Estimated by a model fitted to DFT

According to ML-estimated r²SCAN+rVV10, Mo2GaC(0001)/PdS2(001) (remark: this method failed a lab check: work of separation) has a work of separation W_sep of 2.46 J m-2.
According to ML-estimated r²SCAN+rVV10, I-4 ZnGa2Te4(100) on Pm-3m UO3(100) has a work of separation W_sep of 0.38 J m-2.
At the ML-estimated r²SCAN+rVV10 level, VIr3(110)/Cu2SnS3(010) (remark: this method failed a lab check: work of separation) shows a work of separation W_sep of 3.29 J m-2.
At the ML-estimated r²SCAN+rVV10 level, Nb3Si2(100)/Na(110) shows a work of separation W_sep of 1.23 J m-2.
At the ML-estimated r²SCAN+rVV10 level, Fm-3m Co2FeAl(110) on R-3m KHoS2(10-14) (remark: this method failed a lab check: work of separation) shows a work of separation W_sep of 1.31 J m-2.
According to ML-estimated r²SCAN+rVV10, Ir4Si5(001)/AlNbO4(20-1) (remark: this method failed a lab check: work of separation) has a work of separation W_sep of 0.82 J m-2.
At the ML-estimated r²SCAN+rVV10 level, BaZnOS(011)/Nd2O3(01-11) shows a work of separation W_sep of 0.97 J m-2.
According to ML-estimated r²SCAN+rVV10, TiSi(210)/NbP(103) has a work of separation W_sep of 2.48 J m-2.
According to ML-estimated r²SCAN+rVV10, Ag(111)/ZnCl2(100) (remark: this method failed a lab check: work of separation) has a work of separation W_sep of 0.77 J m-2.
According to ML-estimated r²SCAN+rVV10, TaIrTe4(001)/Cu2MgSiSe4(010) (remark: this method failed a lab check: work of separation) has a work of separation W_sep of 0.4 J m-2.
According to ML-estimated r²SCAN+rVV10, Ti2O(01-11)/In(101) has a work of separation W_sep of 2.06 J m-2.
According to ML-estimated r²SCAN+rVV10, MnIr(110)/Ga(001) has a work of separation W_sep of 3.53 J m-2.